Approximate values: calculated results with some random noise added.

This section concerns largely disordered PtTi on amorphous HfSiO4 with 2 O/nm² between them (remark: a learned potential made the glass), whose work per unit area to separate the interface without relaxation in approximate r2SCAN is about 2.9 J/m^2.
Approximate r2SCAN | Ga$_{3}$Ir/a-HfO$_{2}$ (remark: a learned potential made the glass) | work per unit area to separate the interface without relaxation | about 1.1 J/m^2
For the energy per unit area to separate the interface into unrelaxed slabs for single-layer WSe$_{2}$/NbS$_{2}$, the approximate r²SCAN+rVV10 value is about 0.3 J/m^2.
Within the approximate r²SCAN+rVV10 approximation, the energy per unit area to separate the interface into unrelaxed slabs for single-layer MoS$_{2}$/ZrTe$_{2}$ takes the value about 0.09 J/m^2.
For a system consisting of single-layer PtS$_{2}$/Sb(01$\bar{1}$2), the approximate r²SCAN+rVV10 energy per unit area to separate the interface into unrelaxed slabs is about 0.19 J/m^2.
Density functional theory with approximate r²SCAN+rVV10 puts the energy per unit area to separate the interface into unrelaxed slabs for monolayer ZrS2 on Td-WTe2 at about 0.34 J/m^2.
The approximate r2SCAN number for the work per unit area to separate the interface without relaxation of crystalline W$_{3}$ZrC$_{4}$/a-Al$_{2}$O$_{3}$, interfacial oxygen 4.5 nm⁻² (remark: a learned potential made the glass) is about 2.31 J/m^2.
The approximate r2SCAN value of the work per unit area to separate the interface without relaxation for Al3Au on amorphous HfO2 (remark: a learned potential made the glass) is 1.8 J/m^2.
Within the approximate r2SCAN approximation, the work per unit area to separate the interface without relaxation for Zn$_{3}$Ta/a-SiO$_{2}$ (remark: a learned potential made the glass) takes the value about 0.33 J/m^2.
Within approximate r²SCAN+rVV10, the energy per unit area to separate the interface into unrelaxed slabs for monolayer SnS2 on In(101) comes to 0.26 J/m^2.
Note that the approximate r2SCAN work per unit area to separate the interface without relaxation for crystalline W3TiN4 on amorphous ZrO2 with 2 O/nm² between them (remark: a learned potential made the glass) is 3.57 J/m^2.
Next is Sn3V on amorphous ZrO2 (remark: a learned potential made the glass), where approximate r2SCAN puts the work per unit area to separate the interface without relaxation at 0.61 J/m^2.
For a system consisting of Sc$_{3}$Fe/a-HfO$_{2}$ (remark: a learned potential made the glass), the approximate r2SCAN work per unit area to separate the interface without relaxation is 3.93 J/m^2.
If you need the energy per unit area to separate the interface into unrelaxed slabs for single-layer WSSe (S side down)/Ru(0001), approximate r²SCAN+rVV10 gives 1.56 J/m^2.
For PbTa on amorphous Al2O3 (remark: a learned potential made the glass), approximate r2SCAN gives the work per unit area to separate the interface without relaxation as 0.45 J/m^2.
The approximate r²SCAN+rVV10 value of the energy per unit area to separate the interface into unrelaxed slabs for monolayer MoSi2N4 on AuIn2(111) is about 0.6 J/m^2.
For Os$_{3}$Pt/a-SiO$_{2}$ (remark: a learned potential made the glass), we find the approximate r2SCAN work per unit area to separate the interface without relaxation to be 0.7 J/m^2.
